Surrogate-model predictions

We ran ML-predicted r2SCAN+rVV10 on a BaZnOS(010)/Sb2Se3(100) junction and found that its interface separation energy is 0.33 J/m².

We ran ML-predicted r2SCAN+rVV10 on an Os(10-10)/Ca3GeO(121) junction (remark: this method failed a lab check: work of separation) and found that its interface separation energy is 2.17 J/m².

We ran ML-predicted r2SCAN+rVV10 on a ThP(100)/BaO2(001) junction (remark: this method failed a lab check: work of separation) and found that its interface separation energy is 2.47 J/m².

We ran ML-predicted r2SCAN+rVV10 on an YB2(10-11)/NbTe4(110) junction and found that its interface separation energy is 1.73 J/m².

When a ScNiBi(110)/ScNiSb(110) junction is calculated with ML-predicted r2SCAN+rVV10, the interface separation energy is 3.23 J/m².

We ran ML-predicted r2SCAN+rVV10 on P6/mmm YB2(10-11) on I4/mmm In(110) and found that its interface separation energy is 1.84 J/m².

We ran ML-predicted r2SCAN+rVV10 on Fm-3m La(111) on I4/mmm Sr4As2O(001) (remark: this method failed a lab check: work of separation) and found that its interface separation energy is 0.94 J/m².

We ran ML-predicted r2SCAN+rVV10 on a SrMg2Sb2(0001)/MgO2H2(0001) junction and found that its interface separation energy is 0.54 J/m².

We ran ML-predicted r2SCAN+rVV10 on a BaMoO3(111)/Pt(111) junction and found that its interface separation energy is 4.35 J/m².

When P4/nmm ZrSiS(001) on Pnma Co2Si(101) is calculated with ML-predicted r2SCAN+rVV10, the interface separation energy is 1.98 J/m².

We ran ML-predicted r2SCAN+rVV10 on an AlInAs2(001) [zincblende (100)]/TiPtGe(100) junction and found that its interface separation energy is 1.83 J/m².

We ran ML-predicted r2SCAN+rVV10 on a PdCoO2(01-12)/Sc2Te3(001) junction (remark: this method failed a lab check: work of separation) and found that its interface separation energy is 1.69 J/m².